Estimated by a model fitted to DFT

a film of cubic LuNiSb(110) on cubic Li2Se(110) was studied in ML-estimated r2SCAN+rVV10, where its work of separation (WoS) equals 1.3 J m-2.
Within ML-estimated r2SCAN+rVV10, Cmcm TaB(010) on C2/c Pd5B2(100) is found to have a work of separation (WoS) of 4.5 J m-2.
Within ML-estimated r2SCAN+rVV10, a film of tetragonal La2O2Te(103) on rhombohedral CsICl2(10-11) is found to have a work of separation (WoS) of 1.1 J m-2.
Within ML-estimated r2SCAN+rVV10, a film of cubic Na(100) on cubic Ge(111) (remark: this method failed a lab check: work of separation) is found to have a work of separation (WoS) of 1.5 J m-2.